compound, symmetry, system, method, remark, result
AuTi4Zn5(102), "I4mm, #107", -, ML-RPBE, -, ΔE_S (RPBE) -2.82 eV
Ge2Mg2N6Sr3(11-2), "C2/m, #12", -, ML-r²SCAN, -, ionization energy 3.27 eV
amorphous Ge24.8Sr12.8O62.4, -, -, an ML model of a learned potential, -, ρ 3.93 g/cm^3
Ba2N3Nb(100), "Cmc21, #36", -, ML-r²SCAN, -, ionization energy 2.12 eV
Hg0.1875Zn0.8125S0.25Se0.75/GaAs heterojunction on GaAs(001), -, -, ML-HSE06 with spin–orbit coupling, this method failed a lab check, Ev(first layer) - Ev(second layer) -0.76 eV
AuHfO5Sc, "P1, #1", "interstitial Sc, in the growth that favours it most", ML-r²SCAN with HSE06 band edges, further charges may be stable, defect formation energy at mid-gap 3.75 eV
bilayer of UCCl, -, -, ML-r²SCAN+rVV10, this method failed a lab check, work of adhesion 0.280 J/m^2
B3Bi2Sc4Se3Si3(11-21), "P-62m, #189", -, ML-r²SCAN, -, E_surf 0.74 J/m^2
monolayer phosphorene in contact with Co(10-10), -, -, ML-r²SCAN+rVV10, -, work of separation without relaxation 3.82 J/m^2
CsSr2V3O10, P4/mmm, -, ML-HSE, -, ε∞ 3.32
AsIrRh, "P4/nmm, #129", -, ML-r²SCAN, -, predicted bandgap energy 0.00 eV
BaSc2NiO5, Immm, (105) surface, ML-r²SCAN+U+rVV10, -, E_surf 1.38 J/m^2